Surrogate-model predictions

| compound | method | remark | work of separation [J/m²] |
|---|---|---|---|
| film of PtGe2(110) (Pnnm) on In(110) (I4/mmm) | surrogate r2SCAN+rVV10 | - | 1.24 |
| film of Ir4Si5(001) (P21/m) on MgGeAs2(001) (I-42d) | surrogate r2SCAN+rVV10 | this method failed a lab check: work of separation | 2.01 |
| film of Ti(10-10) (P63/mmc) on CaH2(001) (Pnma) | surrogate r2SCAN+rVV10 | this method failed a lab check: work of separation | 1.77 |
| film of SrZn2As2(0001) (P-3m1) on Ge(111) (Fd-3m) | surrogate r2SCAN+rVV10 | - | 1.43 |